Estimates for ideal, clean interfaces

We ran estimated r²SCAN+rVV10 on P63/mmc Pt2Si3(0001) on Pm-3m ZrRu(110) and found that its work per unit area to separate the interface into two free surfaces is 4.01 J/m^2.

When hexagonal Mg(10-11) on orthorhombic BaBr2(001) is calculated with estimated r²SCAN+rVV10 (remark: this method failed a lab check: work of separation), the work per unit area to separate the interface into two free surfaces is 0.32 J/m^2.

When α-Tl(10-11) on tetragonal Ca4As2O(101) is calculated with estimated r²SCAN+rVV10 (remark: this method failed a lab check: work of separation), the work per unit area to separate the interface into two free surfaces is 0.83 J/m^2.

When cubic SrO(100) on rhombohedral perovskite PrAlO3(11-20) is calculated with estimated r²SCAN+rVV10, the work per unit area to separate the interface into two free surfaces is 0.93 J/m^2.

We ran estimated r²SCAN+rVV10 on trigonal Ti2O(01-11) on orthorhombic PtSi(100) and found that its work per unit area to separate the interface into two free surfaces is 3.45 J/m^2.

We ran estimated r²SCAN+rVV10 on hexagonal PdTe(10-11) on cubic Na2S(111) (remark: this method failed a lab check: work of separation) and found that its work per unit area to separate the interface into two free surfaces is 0.54 J/m^2.

When Sr(111)/V-terminated cubic perovskite-structured SrVO3(001) is calculated with estimated r²SCAN+rVV10 (remark: this method has passed no lab check, and failed one on pairs that react), the reversible work per unit area to separate the interface into two free surfaces is 2.26 J/m^2.

We ran estimated r²SCAN+rVV10 on trigonal PtSe2(0001) on hexagonal Nb2AlC(0001) and found that its work per unit area to separate the interface into two free surfaces is 2.68 J/m^2.

When face-centered cubic Pt(111) on cubic ScPt(110) is calculated with estimated r²SCAN+rVV10, the work per unit area to separate the interface into two free surfaces is 3.98 J/m^2.

We ran estimated r²SCAN+rVV10 on AlB2-type ThNi2(0001) on cubic ScSb(100) and found that its work per unit area to separate the interface into two free surfaces is 2.4 J/m^2.

When B1 TbTe(100) on cubic CdSe(100) is calculated with estimated r²SCAN+rVV10 (remark: this method failed a lab check: work of separation), the work per unit area to separate the interface into two free surfaces is 0.94 J/m^2.

When I41/amd Sn(100) on Imma Zn2SnO4(001) [spinel (100)] is calculated with estimated r²SCAN+rVV10 (remark: this method failed a lab check: work of separation), the work per unit area to separate the interface into two free surfaces is 1.37 J/m^2.

We ran estimated r²SCAN+rVV10 on I-42d AgGaS2(101) on R-3m SrCN2(01-12) and found that its work per unit area to separate the interface into two free surfaces is 0.66 J/m^2.

We ran estimated r²SCAN+rVV10 on Immm Ti3B4(001) on Cmcm NiB(010) and found that its work per unit area to separate the interface into two free surfaces is 3.41 J/m^2.

We ran estimated r²SCAN+rVV10 on I4/m Nb4N5(001) on P63/mmc AuSn(10-11) and found that its work per unit area to separate the interface into two free surfaces is 1.3 J/m^2.

We ran estimated r²SCAN+rVV10 on C2/m TaTe2(20-1) on P4/mmm CoPt(101) and found that its work per unit area to separate the interface into two free surfaces is 1.3 J/m^2.

We ran estimated r²SCAN+rVV10 on R-3 BiI3(0001) on Cmc21 Bi2SiO5(100) and found that its work per unit area to separate the interface into two free surfaces is 0.26 J/m^2.

When Pm-3m LuMg(100) on Pm-3m Ni3Si(110) is calculated with estimated r²SCAN+rVV10, the work per unit area to separate the interface into two free surfaces is 4.33 J/m^2.

We ran estimated r²SCAN+rVV10 on cubic V3Sb(100) on orthorhombic NbB(010) and found that its work per unit area to separate the interface into two free surfaces is 4.55 J/m^2.

When Ce(111) on W2B(101) (CuAl2 structure) is calculated with estimated r²SCAN+rVV10 (remark: this method has passed no lab check, and failed one on pairs that react), the reversible work per unit area to separate the interface into two free surfaces is 4 J/m^2.

When orthorhombic BaAg2(011) on body-centered cubic Mo(110) is calculated with estimated r²SCAN+rVV10, the work per unit area to separate the interface into two free surfaces is 1.89 J/m^2.

When tetragonal Ta2Si(112) on hexagonal WSe2(0001) is calculated with estimated r²SCAN+rVV10 (remark: this method failed a lab check: work of separation), the work per unit area to separate the interface into two free surfaces is 1.14 J/m^2.

When Fm-3m Co(110) on Pnma LaYO3(001) is calculated with estimated r²SCAN+rVV10 (remark: this method failed a lab check: work of separation), the work per unit area to separate the interface into two free surfaces is 2.07 J/m^2.

We ran estimated r²SCAN+rVV10 on Co2Si-type Ni2Ge(100) on rhombohedral GeTe(11-20) (remark: this method failed a lab check: work of separation) and found that its work per unit area to separate the interface into two free surfaces is 1.48 J/m^2.

We ran estimated r²SCAN+rVV10 on cubic PrH2(111) on δ-TaNi3(100) and found that its work per unit area to separate the interface into two free surfaces is 2.65 J/m^2.

We ran estimated r²SCAN+rVV10 on tetragonal ZrS(001) on tetragonal AlInP2(001) [zincblende (100)] (remark: this method failed a lab check: work of separation) and found that its work per unit area to separate the interface into two free surfaces is 0.43 J/m^2.

We ran estimated r²SCAN+rVV10 on layered hexagonal MgMoN2(10-12) on cubic VFeSb(100) and found that its work per unit area to separate the interface into two free surfaces is 2.65 J/m^2.

We ran estimated r²SCAN+rVV10 on hexagonal VB2(10-12) on hexagonal BaAg5(0001) and found that its work per unit area to separate the interface into two free surfaces is 2.31 J/m^2.

When anti-ThCr2Si2-type La2BiO2(103) on cubic TmMg(100) is calculated with estimated r²SCAN+rVV10, the work per unit area to separate the interface into two free surfaces is 2.07 J/m^2.

When I4/mmm TiGa3(101) on P-3m1 Sb2Te(0001) is calculated with estimated r²SCAN+rVV10, the work per unit area to separate the interface into two free surfaces is 1.06 J/m^2.

When Sr(001)/scheelite-structured CaMoO4(112) is calculated with estimated r²SCAN+rVV10 (remark: this method failed a lab check: a work of adhesion's change between two substrates), the reversible work per unit area to separate the interface into two free surfaces is 1.05 J/m^2.

We ran estimated r²SCAN+rVV10 on face-centered cubic Pt(110) on monoclinic Ni3Sn4(100) and found that its work per unit area to separate the interface into two free surfaces is 4.07 J/m^2.